A machine-learned model estimated all of the following values to approximate the stated functional; they are not calculations or measurements. Some random noise has been added.

If you need the neutral-pair binding energy for Ag at a site normally held by Si next to Cr occupying one Si site in SiGe, ordered as zinc blende (the real alloy is random), ML-predicted HSE06 gives 0.5 eV.
If ML-predicted r2SCAN is used for Ga on a host lattice site at the plane of contact between CoSi2 and Ge(111) (remark: an idealized interface), the resulting interfacial segregation energy is 0.0 eV.
For a system consisting of bixbyite Sc2O3 with F occupying one O site sitting right next to the F-on-O substitution, the ML-predicted HSE06 pair dissociation energy (energy needed to split the neutral pair into isolated neutral defects) is 0.3 eV.
The ML-predicted HSE06 stepwise interstitial binding energy for the Mn interstitial trapped by the C2V complex in Si (remark: all defects neutral) is 3.56 eV.
Evaluating the binding energy (drop in energy from two distant neutral defects to one neutral pair) for interstitial Fe in the first coordination shell of the Be_N substitutional defect in orthorhombic Si2N2O with ML-predicted HSE06 gives 5.2 eV.
This section concerns the 1NN complex of Co on the Ge sublattice with an interstitial Li atom in SiGe, whose association energy (energy released on pairing, with all species neutral) in ML-predicted HSE06 is 1.52 eV.
The ML-predicted r2SCAN functional places the work of separation (relaxed, with the impurity staying on whichever surface gives the lower energy) for the Fe(110)/BaO-ended BaTiO3(001) (cubic perovskite structure) interface after the addition of 12.6 atoms of P per square nanometre (remark: not checked against measurements) at 0.8 J/m2.
The ML-predicted r2SCAN number for the work of separation (relaxed separated slabs minus the joined interface, per unit area, with the impurity on its preferred side) of Pd2Si(11-21) (Fe2P structure) coated with Ir(111), with 9.4e14 S atoms per square centimetre at the boundary (remark: not checked against measurements) is 0.5 J/m2.
ML-predicted HSE06 | a pair of adjacent defects in GaAs comprising interstitial Ag and C substituting for As (remark: all defects neutral) | defect-pair binding energy | 1.1 eV
[ML-predicted r2SCAN] The relaxed separation work (lower of the values for leaving the impurity on the film or on the substrate) for the Ce(111)/TiSi2(111) (C54 structure) boundary decorated with O at 0.50 monolayer coverage (remark: not checked against measurements) is about 2.0 J/m2.
Turning to Ca at a site normally held by Si with the Pt_i defect as its nearest neighbour in 3C-SiC, the ML-predicted HSE06 pair binding energy (neutral charge states, negative if unbound) amounts to about 2.59 eV.
Estimated complex binding energy (sum of the two neutral formation energies minus that of the neutral pair) for Sc at a site normally held by Ga directly beside one B atom in an interstitial position in wurtzite GaN (ML-predicted HSE06): about 0.8 eV.
For the Au_i defect taken up by a vacant Ge site in SiGe, the binding energy (cost of moving the two defects far apart, all species neutral) at the ML-predicted HSE06 level of theory is 3.5 eV.
In ML-predicted r2SCAN, the dopant segregation energy (best interface site relative to the semiconductor interior, negative if the interface is preferred) associated with the Sn_Si substitutional defect at the Si(110) face beneath a layer of HfGa3 (remark: an idealized interface) is about -0.57 eV.
